Output of a DFT surrogate (not calculations)

Formula & Space group & Case & Functional & Remark & Result \\
\hline
K2SnS2 & P21/c & temperature: 300 & ML-r2SCAN & - & mean lattice thermal conductivity with one isotope of each element at 300 K by the Boltzmann equation in r2SCAN 0.69 W/(m K) \\
CaLa4Y5 & I4/mcm & - & ML-r2SCAN & - & shear modulus 18.3 GPa \\
PrBr3 (10-10) covered by Sc2C (01-11) & - & - & ML-r2SCAN+rVV10 & this method failed a lab check & work of separation 0.56 J/m² \\
Sr2PoTe3O6 & P2/c, #13 & temperature: 300 & ML-r2SCAN+rVV10 & - & mean lattice thermal conductivity with one isotope of each element at 300 K by the Boltzmann equation in r2SCAN 1.10 W/(m K) \\